Properties predicted by machine learning for materials that may not exist (not first-principles results)

When francium rubidium bismuth bromide (FrRbBiBr₅) (space group P31m) is calculated with ML-r²SCAN+rVV10, the formation energy from the elements is -1.4 eV/atom.
We ran ML-r2SCAN on calcium cadmium oxide (Ca₉CdO₁₀) (space group C2/m) and found that its formation energy from the elements is -3.0 eV/atom.
We ran ML-r2SCAN on strontium platinum silver nitride (Sr₂PtAgN) (space group Pmn2₁) and found that its formation energy from the elements is -0.6 eV/atom.
We ran ML-r2SCAN on the La-Pd-Ni compound LaPdNi₂ (space group R3̄m) and found that its formation energy from the elements is -0.4 eV/atom.
When C₁₆H₁₈Cl₂O₂Sn (space group P1̄) is calculated with ML-r²SCAN+rVV10, the formation energy from the elements is -0.2 eV/atom.
We ran ML-r2SCAN on the Ca-Al-Pt-Rh compound Ca₂Al₄PtRh (space group Cmcm) and found that its formation energy from the elements is -0.8 eV/atom.
We ran ML-PBEsol on calcium magnesium silicide (CaMg₁₄Si) (space group Amm2) and found that its formation energy from the elements is 0.0 eV/atom.
When thallium yttrium scandium sulfide (Tl₃Y₂ScS₆) (space group C2/m) is calculated with ML-r2SCAN, the formation energy from the elements is -1.7 eV/atom.